Calculated results with some random noise added

## monoclinic HfO$_2$, Li–S defect pair (Li$_\text{i}$–S$_\text{O}$)
approximate hybrid DFT (HSE06) results
remark: a level of S_O–Li_i may be missing
binding energy (positive if they attract) (S_O(0) + Li_i(+1) → S_O–Li_i(+1)): -0.14 eV

## β-Ga$_2$O$_3$, Ca–Be defect pair (Ca$_\text{Ga}$–Be$_\text{Ga}$)
approximate hybrid DFT (HSE06) results
remark: the host may rearrange around Be_Ga–Ca_Ga(+1)
binding energy (positive if they attract) (Be_Ga(+1) + Ca_Ga(0) → Be_Ga–Ca_Ga(+1)): 1.14 eV

## zinc-blende AlAs (No. 216), Mo$_\text{i}$ migration, q=0
approximate DFT (r2SCAN) results
remark: At the highest saddle the closed shell isn't the lowest electronic state; If the spin changes on the way, to 4 unpaired electrons, the barrier in r2SCAN could be as low as 2.25 eV; If the spin changes on the way, to 4 unpaired electrons, the barrier in HSE06 could be as low as 2.22 eV; If the spin changes on the way, to 2 unpaired electrons, the barrier in r2SCAN in the smaller cell could be as low as 2.72 eV
migration barrier (in all three dimensions): 3.13 eV

## ordered Hf$_{0.5}$Zr$_{0.5}$O$_2$ (No. 7), Sc–La defect pair (Sc$_\text{Hf}$–La$_\text{Zr}$), an ordered alloy
approximate hybrid DFT (HSE06) results
remark: the host may rearrange around La_Zr–Sc_Hf(+2); the host may rearrange around La_Zr(+2); the host may rearrange around Sc_Hf(+1)
binding energy (positive if they attract) (Fermi level at the host's own trapped hole's level): 1.21 eV